Machine-learning estimates, not calculations

bixbyite In2O3, S_O-W_In pair by estimated HSE06 → binding energy with pair and constituents neutral -0.03 eV
cubic diamond (C), first-neighbour pair formed by substitutional Pd on the C site and the Ge-on-C substitution by ML-predicted HSE06 (remark: shallow levels aren't counted) → -1/-2 level relative to the VBM 4.36 eV
wurtzite ZnO (space group P63mc), Si on the Zn sublattice and As on the O sublattice side by side by ML-predicted HSE06 → binding energy (Fermi level at the conduction band's bottom) 1.49 eV
α-quartz SiO2, Sb_Si-H_i pair by estimated HSE06 → charge-neutral pair binding energy 3.9 eV
argutite (GeO2), interstitial Na atom next to one Sn atom in place of a host Ge atom by ML-estimated HSE06 → binding energy (attraction positive) for Sn_Ge(0) + Na_i(+1) → Sn_Ge–Na_i(+1) 0.05 eV
zinc-blende AlAs, single Mo atom replacing Al paired with the Hf-on-Al substitution at nearest-neighbour distance by surrogate HSE06 → binding energy (Fermi level at the valence band's top) -0.54 eV
wurtzite AlN, B on the Al sublattice and Ta occupying one Al site on neighbouring sites by estimated HSE06 (remark: shallow levels aren't counted) → energy of the +1/0 transition below the conduction band bottom 1.37 eV
ZrO2, diffusing Cr interstitials, q = +4, monoclinic by surrogate r2SCAN → migration energy 2.15 eV